Surrogate-model predictions

With ML-estimated r2SCAN+rVV10, we obtain for a Li3N(11-20)/ZnO(11-20) stack an interface separation energy of 1.87 J/m2.
With ML-estimated r2SCAN+rVV10, we obtain for a CoPt(001)/Sr2TiO4(001) stack (remark: this method failed a lab check: work of separation) an interface separation energy of 0.72 J/m2.
With ML-estimated r2SCAN+rVV10, we obtain for R-3m RbTmO2(0001) on I41/amd BaCu2O2(100) an interface separation energy of 0.52 J/m2.
Calculations on P6/mmm LaCu2(10-11) on Fm-3m Au(111) with ML-estimated r2SCAN+rVV10 yield an interface separation energy of 2.55 J/m2.
Calculations on Fm-3m Pt(111) on P6222 NbGe2(10-11) with ML-estimated r2SCAN+rVV10 yield an interface separation energy of 3.88 J/m2.
With ML-estimated r2SCAN+rVV10, we obtain for Tl(0001) on Re-ended ReB2(0001) (rhenium diboride structure) (remark: this method has passed no lab check, and failed one on pairs that react) a work of interfacial separation per unit area of 2.12 J/m2.
Calculations on a Ti3O(10-10)/Ba2ZrS4(001) stack with ML-estimated r2SCAN+rVV10 (remark: this method failed a lab check: work of separation) yield an interface separation energy of 1.78 J/m2.
With ML-estimated r2SCAN+rVV10, we obtain for Pm-3m ThRh3(111) on R-3m LiCoO2(0001) (remark: this method failed a lab check: work of separation) an interface separation energy of 1.7 J/m2.